These notes report only estimates from a machine-learned model of what the named methods would give, not calculations or measurements. Some random noise has been added.

Entry for the As_Ge substitutional defect placed at the Zr₅Ge₃ (Mn5Si3 type)-on-Ge(111) interface (remark: an idealized interface): ML-predicted r2SCAN segregation energy (best interface site versus semiconductor bulk, negative values favour pile-up) = -1.77 eV.
Applied to nitrogen on a host lattice site at the plane of contact between In and Ge(110) (remark: an idealized interface), ML-predicted r2SCAN gives the minimum segregation energy (interface minus semiconductor interior, at the most favourable site) as -1.5 eV.
For a system consisting of nitrogen at an interstitial site located at the Ge(110)/NiB (relaxed from COD 9008947) boundary (remark: an idealized interface), the ML-predicted r2SCAN interfacial dopant segregation energy is -1.08 eV.
The ML-predicted r2SCAN data give the interface segregation energy (lowest-energy interface site minus semiconductor bulk site) for sulfur occupying one Si site at the plane of contact between Ti and Si(110) (remark: an idealized interface) as about -3.2 eV.
When cobalt at an interstitial site at the junction of PdGa and Si(100) (remark: an idealized interface) is treated with ML-predicted r2SCAN, the interfacial segregation energy (energy at the preferred interface site, taking the semiconductor interior as zero) is -1.7 eV.
With ML-predicted r2SCAN, the segregation energy for the Ta₂Si/Si(100) heterointerface hosting interstitial manganese (remark: an idealized interface) is about -2.54 eV.
[ML-predicted r2SCAN] The segregation energy (final minus initial energy as the dopant leaves the semiconductor interior for the best interface site) for one antimony atom in place of a host Si atom sitting between the Au₂Ga film and the Si(100) surface (remark: an idealized interface) is about -1.11 eV.
Density functional theory with ML-predicted r2SCAN puts the segregation energy (negative when the best interface site is more stable than a site inside the semiconductor) for a single platinum interstitial at the buried interface of WGe₂-covered Si(111) (remark: an idealized interface) at -1.99 eV.
The ML-predicted r2SCAN number for the interface segregation energy (referenced to the dopant inside the semiconductor, negative if the best interface site attracts it) of the Pd₂Ge/SiGe(100) heterointerface hosting the carbon interstitial (remark: an idealized interface) is about -1.6 eV.
Note that the ML-predicted r2SCAN segregation energy for an extra zinc atom between lattice sites sitting between the YCu₂ film and the Si(111) surface (remark: an idealized interface) is about -2.64 eV.
The ML-predicted r2SCAN interfacial dopant segregation energy for a single scandium interstitial at an interface site in the YGa₆/SiGe(100) stack (remark: an idealized interface) is -1.70 eV.
The dopant segregation energy that ML-predicted r2SCAN assigns to tellurium occupying one Si site at the interface of NiAs on SiGe(100) (remark: an idealized interface) is about -1.90 eV.
